Neural-network predictions for real and hypothetical materials:

* ScGaO3 (space group P63cm): ML-HSE06 hybrid DFT predicted electronic band gap 5.07 eV
* Sr3CrN3 (space group P63/m): ML-HSE06 hybrid DFT predicted electronic band gap 0.00 eV
* Na2TaNbO4 (space group Pm): ML-HSE06 hybrid DFT predicted electronic band gap 1.19 eV
* Pt2NaP4 (space group Cc): ML-HSE06 hybrid DFT predicted electronic band gap 0.28 eV
* Ba5Ni3As10Pd5Pt2 (space group I-4): ML-HSE06 hybrid DFT predicted electronic band gap 0.00 eV
* Ca2SrZn3P4 (space group C2/m): ML-evGW0 predicted electronic band gap 1.54 eV
* GaZnF4 (space group C2/c): ML-HSE06 hybrid DFT predicted electronic band gap 4.24 eV
* Cu3P2 (space group C2/m): ML-HSE06 hybrid DFT predicted electronic band gap 0.00 eV
* Bi2ZnO4 (space group Pnnm): ML-HSE06 hybrid DFT predicted electronic band gap 3.07 eV
* BaCaTl4F16 (space group Pc): ML-G0W0 with spin-orbit coupling predicted electronic band gap 5.33 eV
* CaTa2As3O13 (space group R3): ML-HSE06 hybrid DFT predicted electronic band gap 0.29 eV
* AlBO3 (space group Pbcn): ML-HSE06 hybrid DFT predicted electronic band gap 8.15 eV
* CsTlZnBr4 (space group P21/m): ML-HSE06 hybrid DFT predicted electronic band gap 4.63 eV
* La12Y4Au3Br21N (space group Pbam): ML-HSE06 hybrid DFT predicted electronic band gap 0.00 eV
* AgZnZrTe3 (space group P21/m): ML-HSE06 hybrid DFT predicted electronic band gap 0.00 eV
* CsCdIn6Cl10 (space group P21): ML-HSE06 hybrid DFT predicted electronic band gap 1.27 eV
* BaRh2F8 (space group C2/m): ML-HSE06 hybrid DFT predicted electronic band gap 3.10 eV
* CsRbTl2F4 (space group P2/m): ML-HSE06 hybrid DFT predicted electronic band gap 4.36 eV
* Ca3Y2V2CdO12 (space group P21/c): ML-HSE06 hybrid DFT predicted electronic band gap 3.64 eV
* As14H9O10S2Yb (space group P3m1): ML-HSE06 hybrid DFT predicted electronic band gap 2.25 eV
* Cs2PuUS6 (space group Fm-3m): ML-HSE06 hybrid DFT predicted electronic band gap 0.95 eV
* K2RhOSI5 (space group Pnma): ML-HSE06 hybrid DFT predicted electronic band gap 1.99 eV
* Dy2Mo3O10(SO3)2·H2O (space group P21/m): ML-HSE06 hybrid DFT (remark: 4f levels left out) predicted electronic band gap 3.92 eV
* BaMnO(AsO4) (space group P212121): ML-HSE06 hybrid DFT predicted electronic band gap 3.08 eV